README: all listed values are machine-learned estimates of what the stated method would give and should not be cited as calculations or measurements. Some random noise has been added.

For reference, the ML-estimated r2SCAN dopant segregation energy (best interface site relative to the semiconductor interior, negative if the interface is preferred) for the arsenic-on-Si substitution at the interface between ZrC and Si(111) (remark: an idealized interface) is about -1.3 eV.
The segregation energy per atom (most stable interface position minus a position inside the semiconductor) for the HfSiO4/Si(100) interface with substitutional boron (remark: an idealized interface; a learned potential made the glass), according to ML-estimated r2SCAN, is -0.4 eV.
Within ML-estimated r2SCAN, the segregation energy per atom (most stable interface position minus a position inside the semiconductor) for an extra aluminum atom between lattice sites sitting between the NbN (rock salt) film and the Ge(100) surface (remark: an idealized interface) comes to -2.2 eV.
In ML-estimated r2SCAN, the interfacial segregation energy associated with one hafnium atom in an interstitial position at the TiNi2Ga/Si(100) interface (remark: an idealized interface) is about -2.44 eV.
Entry for one zinc atom in an interstitial position at the junction of MoSi2 (MoSi2 type) and Ge(100) (remark: an idealized interface): ML-estimated r2SCAN segregation energy (energy change on moving the dopant from inside the semiconductor to its most stable interface site) = -1.94 eV.
Result for a substitutional nitrogen atom at the interface of Pd2As (relaxed from COD 9012381) on Si(100) (remark: an idealized interface), ML-estimated r2SCAN level, interfacial segregation energy: about -2.85 eV.
For one silver atom in an interstitial position where ScPt3 (relaxed from COD 1523300) meets Si(111) (remark: an idealized interface), we find the ML-estimated r2SCAN dopant segregation energy (positive if the dopant prefers the semiconductor interior to every interface site) to be -2.30 eV.
Result for phosphorus on the Ge sublattice where Ca5Si3 meets Ge(111) (remark: an idealized interface), ML-estimated r2SCAN level, segregation energy (minimum dopant energy over interface sites minus its energy within the semiconductor): -0.96 eV.
Note that the ML-estimated r2SCAN interfacial segregation energy (energy at the preferred interface site, taking the semiconductor interior as zero) for a single gold interstitial at the buried interface of LaGa2-covered Si(100) (remark: an idealized interface) is about -3.15 eV.
Our ML-estimated r2SCAN estimate of the interfacial dopant segregation energy for an interstitial ruthenium atom at an interface site in the HfGe2/Si(100) stack (remark: an idealized interface) is -1.8 eV.
Based on ML-estimated r2SCAN, the segregation energy for a substitutional gallium atom placed at the V2C-on-Si(100) interface (remark: an idealized interface) is estimated at -0.9 eV.
Density functional theory with ML-estimated r2SCAN puts the interfacial segregation energy (energy at the preferred interface site, taking the semiconductor interior as zero) for interstitial hafnium where NbGe2 meets Si(110) (remark: an idealized interface) at about -2.66 eV.
For the segregation energy (dopant energy at the best interface site minus that inside the semiconductor) of the chlorine interstitial at the interface between CaSi and SiGe(100) (remark: an idealized interface), ML-estimated r2SCAN yields -4.1 eV.
Question: For a single copper interstitial at the junction of Sc (hcp) and SiGe(100) (remark: an idealized interface), what is the best-site segregation energy (interface minus semiconductor interior) in ML-estimated r2SCAN? Answer: -1.2 eV.
According to ML-estimated r2SCAN, the dopant segregation energy (best interface site relative to the semiconductor interior, negative if the interface is preferred) for an interface between TaPd3 (relaxed from COD 1523443) and Ge(100) containing an interstitial palladium atom (remark: an idealized interface) equals about -1.0 eV.
Within the ML-estimated r2SCAN approximation, the solute segregation energy (energy with the dopant at its preferred interface site less that with it in the semiconductor) for chromium at an interstitial site at an interface site in the ZrGe (FeB type)/Ge(100) stack (remark: an idealized interface) takes the value about -3.0 eV.
